# Properties predicted by machine learning (not first-principles results)

- AlGaAgP5 (I-4), absolute temperature 300 K: ML-r2SCAN meta-GGA median group velocity vg of the heat carriers 2.79 km s⁻¹
- BaAsPIO8 (I4/mmm), at 300 K: ML-r²SCAN+U median group velocity vg of the heat carriers 2.29 km s⁻¹